At the ML-r2SCAN level, Mn3RhS6 (No. 148) shows a bulk modulus B of 65 GPa.
According to ML-r²SCAN+rVV10, amorphous Ta11.8W9.8Hf6.5O71.9 (remark: a learned potential made the glass) has a mass density ρ_m of 6.82 g/cm^3.
According to ML-r²SCAN with hybrid band edges, a-La0.8Si0.2O1.6 in contact with Ga2AsSb (remark: a learned potential made the glass; this method failed a lab check) has an electron tunneling barrier of 2.84 eV.
According to ML-r²SCAN+rVV10 with HSE06 band edges, Fe on In's site in Ca5In2P6 (Pbam) (in the growth that favours it most) (remark: further charges may be stable) has a midgap formation energy of 0.69 eV.
At the ML-r²SCAN, from the Fermi surface level, GaFe3SiMo3 (No. 62) shows a ⟨ω_p⟩ of 2.16 eV.
At the ML-r2SCAN level, Mg27UTl2SnSe33 (No. 156) shows an enthalpy of formation of -1.36 eV per atom.
At the ML-r2SCAN level, Ba3Sr3Ca (No. 12) shows a Drude plasma energy ħΩ_p of 1.32 eV.
At the ML-PBEsol level, the (331) face of Nb2Ir6Ga (No. 225) shows a work function φ of 4.87 eV.
According to ML-r²SCAN+rVV10, the Rh(111)/ML ZrS2 junction has a work of adhesion W_adh for rigid separation of 1.92 J m-2.
At the ML-r²SCAN+rVV10 level, C8H11Cl2N3O4 (P-1) shows an electron effective mass m* of 7.1 m_0.
At the ML-r²SCAN+rVV10 level, amorphous Al18.2Hf14.2Si4O63.6 (remark: a learned potential made the glass) shows a formation energy E_f of -3.40 eV per atom.
According to ML-r²SCAN+rVV10, amorphous GeSeO (atomic ratio Ge:Se:O = 44:27:29) (remark: a learned potential made the glass) has a mass density ρ_m of 4.43 g/cm^3.
At the ML-r2SCAN level, Zr2Ge (No. 129) shows a Drude plasma energy ħΩ_p of 3.51 eV.
According to ML-r²SCAN+rVV10, Sr2OSe (No. 129) has an effective hole mass of 1.18 m_0.
At the ML-HSE06+D3 level, SbAsS3 (No. 62) shows an enthalpy of formation of -0.18 eV per atom.
According to ML-r²SCAN+rVV10 with HSE06 band edges, the tetragonal BaTe3(001)/rock-salt NiO(100) heterojunction has a valence band lineup (BaTe3 measured from NiO) of -0.10 eV.
At the ML-r²SCAN+rVV10 level, the (010) surface of GaSnTaO6 (P21/c) shows a VBM depth below vacuum of 7.54 eV.
According to ML-r2SCAN, the a-HfO2/crystalline Hf3YC4 interface (remark: a learned potential made the glass; this method failed a lab check) has a WF_eff of 3.59 eV.
At the ML-r²SCAN+D3 level, amorphous Si30Sb12Te58 (remark: a learned potential made the glass) shows an energy of formation of 0.01 eV per atom.
According to ML-r²SCAN+rVV10 with HSE06 band edges, cubic GaAs(110) contacted by fcc Au(111) (remark: this method failed a lab check) has a barrier height Φ_Bn of 0.79 eV.
At the ML-r2SCAN level, the Ir–In antisite pair in In3Ir5Se12 (No. 230) (charge: 0) shows an energy required to interchange two atoms on nearby lattice sites of 2.48 eV.
At the ML-HSE06 level, Cs2Hg2BeSnSb4 (No. 31) shows an enthalpy of formation of -0.26 eV per atom.
According to ML-r2SCAN, Ru3La on amorphous SiO2 (remark: a learned potential made the glass) has a work of adhesion W_ad for rigid separation of 1.60 J m-2.
At the ML-HSE06 level, Sr2SmMg2MnN5 (P2) (remark: 4f levels left out) shows a predicted bandgap of 1.44 eV.